Machine-learning estimates for materials that may not exist

PdInSn [F-43m]; ML-DFT-r2SCAN; resistivity times mean free path 11.5 ×10⁻¹⁶ Ω m²
Sr7Au5 [C2/m]; ML-DFT-r2SCAN; resistivity times mean free path 32.2 ×10⁻¹⁶ Ω m²
V2Mn12Sb7 [P-6]; ML-DFT-r2SCAN; resistivity times mean free path 35.0 ×10⁻¹⁶ Ω m²
orthorhombic Zr5Co9P35Ir [Pmmm]; ML-DFT-r2SCAN; resistivity times mean free path 55.3 ×10⁻¹⁶ Ω m²
orthorhombic Rh2Al16TiScY2Ba2 [Imm2]; ML-DFT-r2SCAN; resistivity times mean free path 26.8 ×10⁻¹⁶ Ω m²
Hf2NbFe4Ru3 [F-43m]; ML-DFT-r2SCAN; resistivity times mean free path 22.3 ×10⁻¹⁶ Ω m²
Mn4Pd5In4 [R3m]; ML-DFT-r2SCAN; resistivity times mean free path 17.8 ×10⁻¹⁶ Ω m²
Ba2Pt3CuLa4 [P-4m2]; ML-DFT-r2SCAN; resistivity times mean free path 24.0 ×10⁻¹⁶ Ω m²
trigonal Hf4C2AsS [P-3m1]; ML-DFT-r2SCAN; resistivity times mean free path 20.0 ×10⁻¹⁶ Ω m²
Ni2Pd7Pt14Au [C2/m]; ML-DFT-r2SCAN; resistivity times mean free path 10.1 ×10⁻¹⁶ Ω m²
triclinic CuHf4C2Se [P1]; ML-DFT-r2SCAN; resistivity times mean free path 22.8 ×10⁻¹⁶ Ω m²
monoclinic Rh2Ga2AlCa [P2/m]; ML-DFT-r2SCAN; resistivity times mean free path 16.5 ×10⁻¹⁶ Ω m²